Machine-learning estimates, not calculations

Task: estimate the ML-estimated hybrid DFT (HSE06) result for the Ag_Si–P_Si pair in Si.
Answer: association energy for E_F at the VBM (energy cost of separating the pair) 0.52 eV

Task: estimate the surrogate hybrid DFT (HSE06) result for the Ag_Ga–Cd_Ga pair in GaN (remark: shallow levels aren't counted).
Answer: trap depth E_c − E_t (0/-1) 2.49 eV

Q: What does ML-estimated hybrid DFT (HSE06) give for the La_Hf–K_i pair in monoclinic HfO2?
A: The association energy for neutral defects (energy cost of separating the pair) is 5.21 eV.

Task: estimate the ML-hybrid DFT (HSE06) result for N on F's site next to a vacancy of Ca in CaF2 (space group Fm-3m) (remark: shallow levels aren't counted).
Answer: trap level E_t − E_v (-3/-4) 5.99 eV

Q: What does ML-estimated hybrid DFT (HSE06) give for the F_O–Li_i pair in monoclinic ZrO2 (remark: shallow levels aren't counted)?
A: The trap level E_t − E_v (+1/0) is 4.81 eV.

Q: What does ML-hybrid DFT (HSE06) give for the Be_Ga–Mn_Ga pair in GaAs?
A: The association energy for Be_Ga⁻¹ + Mn_Ga⁻¹ → (Be_Ga–Mn_Ga)⁻² (energy cost of separating the pair) is -0.27 eV.

Task: estimate the surrogate DFT (r2SCAN) result for diffusion of interstitial Si in rhombohedral YOF (charge state +4).
Answer: migration barrier 2.2 eV

Q: What does ML-estimated hybrid DFT (HSE06) give for the Al_In–Sn_In pair in InGaZnO4 (space group P2/m) (chemically ordered alloy)?
A: The association energy for neutral defects (energy cost of separating the pair) is -0.05 eV.

Q: What does ML-estimated hybrid DFT (HSE06) give for the C_Si–Mn_Si pair in β-Si3N4 (space group P6_3/m)?
A: The association energy for neutral defects (energy cost of separating the pair) is 0.61 eV.

Task: estimate the surrogate hybrid DFT (HSE06) result for the Na_Al–Zn_Al pair in AlAs.
Answer: association energy for Na_Al⁻¹ + Zn_Al⁻¹ → (Na_Al–Zn_Al)⁻² (energy cost of separating the pair) -0.18 eV

Task: estimate the ML-predicted hybrid DFT (HSE06) result for the Se_P–Be_i pair in InP (remark: shallow levels aren't counted).
Answer: trap level E_t − E_v (+3/+1) 0.82 eV

Task: estimate the ML-estimated DFT (r2SCAN) result for diffusion of interstitial Sr in 4H-SiC (charge state +2).
Answer: migration barrier 2.26 eV

Q: What does ML-predicted hybrid DFT (HSE06) give for the Te_O–v_Hf pair in ordered Hf0.5Zr0.5O2 (space group Pc) (chemically ordered alloy) (remark: shallow levels aren't counted)?
A: The trap level E_t − E_v (-2/-4) is 3.2 eV.

Q: What does ML-estimated hybrid DFT (HSE06) give for As on B's site next to Zr on B's site in h-BN (space group P63/mmc) (remark: shallow levels aren't counted)?
A: The trap level E_t − E_v (+1/0) is 3.52 eV.

Task: estimate the ML-predicted hybrid DFT (HSE06) result for the C_As–Co_i pair in cubic BAs (space group F-43m).
Answer: association energy for neutral defects (energy cost of separating the pair) 2.5 eV

Task: estimate the estimated DFT (r2SCAN) result for diffusion of interstitial Ga in orthorhombic Si2N2O (charge state 0).
Answer: migration barrier 0.7 eV

Task: estimate the ML-hybrid DFT (HSE06) result for vanadium migration by the interstitial mechanism in GaP (space group F-43m) (zinc-blende, charge +2).
Answer: migration barrier 1.52 eV

Task: estimate the ML-estimated hybrid DFT (HSE06) result for the Li_Zn–Ta_Zn pair in ZnO (remark: shallow levels aren't counted).
Answer: trap level E_t − E_v (+2/+1) 2.2 eV

Task: estimate the estimated hybrid DFT (HSE06) result for the Cu_Si–Nb_Si pair in zircon-type HfSiO4 (remark: shallow levels aren't counted).
Answer: trap level E_t − E_v (-2/-3) 5.64 eV

Task: estimate the ML-estimated hybrid DFT (HSE06) result for the C_O–Cd_Si pair in alpha-quartz SiO2 (remark: shallow levels aren't counted).
Answer: trap level E_t − E_v (+1/0) 3.61 eV

Q: What does estimated hybrid DFT (HSE06) give for Lu migration by the interstitial mechanism in Y3Al5O12 (space group Ia-3d) (garnet, charge +1)?
A: The migration barrier is 1.21 eV.

Q: What does ML-hybrid DFT (HSE06) give for the Sn_Ge–Mn_i pair in Ge (remark: shallow levels aren't counted)?
A: The trap level E_t − E_v (+2/+1) is 0.22 eV.

Task: estimate the estimated hybrid DFT (HSE06) result for the Ti_Sn–F_i pair in rutile SnO2 (remark: shallow levels aren't counted).
Answer: trap level E_t − E_v (0/-1) 1.24 eV

Q: What does ML-predicted hybrid DFT (HSE06) give for the Na_Ce–v_Ce pair in ceria (CeO2)?
A: The association energy for neutral defects (energy cost of separating the pair) is 1.34 eV.